# Predictions of a model fitted to DFT for materials that may not exist (not calculations)

| formula | symmetry | case | method | remark | result |
|---|---|---|---|---|---|
| LaPSSe3 | P1 | 300 K | ML-r2SCAN+rVV10 | - | kL (no isotope scattering) 1.2 W/(m·K) |
| SiO2 (silicon dioxide) | Pbcn | K interstitial | an ML model of the study of a defect (r2SCAN, against HSE06's band edges) | further charges may be stable | ΔHf of the defect at EF = E_VBM + Eg/2 in its most favorable growth limit 8.7 eV |